Learned estimates of DFT results for real and hypothetical materials (not calculations):

Within ML-r²SCAN+rVV10, a-ZnO-SnO2-Ga2O3 (33.5 mol% SnO2 and 8.1 mol% Ga2O3, balance ZnO) (remark: a learned potential made the glass) is found to have a density of 5.98 g/cc.
a-ZnO-In2O3-SnO2-Al2O3 (31.8 mol% SnO2, 17.8 mol% In2O3 and 9.6 mol% Al2O3, balance ZnO) was studied in ML-r²SCAN+rVV10 (remark: a learned potential made the glass), where its density equals 5.99 g/cc.
a-La0.51Si0.49OxNy (N/(N+O) = 0.39) was studied in ML-r²SCAN+rVV10 (remark: a learned potential made the glass), where its density equals 4.97 g/cc.
Within ML-r²SCAN+rVV10, a-HfO2-Lu2O3-TiO2 (19.2 mol% TiO2 and 13 mol% Lu2O3, balance HfO2) (remark: a learned potential made the glass) is found to have a density of 8.60 g/cc.
Within ML-r²SCAN+rVV10, amorphous Te61Nb16Ti14La9 oxide (remark: a learned potential made the glass) is found to have a density of 5.25 g/cc.
a-Al2O3-TiO2 (49.3 mol% Al2O3, balance TiO2) was studied in ML-r²SCAN+rVV10 (remark: a learned potential made the glass), where its density equals 3.48 g/cc.
B18Fe77Ta5 metallic glass was studied in ML-r²SCAN (remark: a learned potential made the glass), where its density equals 8.17 g/cc.
Within ML-r²SCAN+rVV10, a-Sc0.86Sr0.14OxNy (N/(N+O) = 0.19) (remark: a learned potential made the glass) is found to have a density of 3.94 g/cc.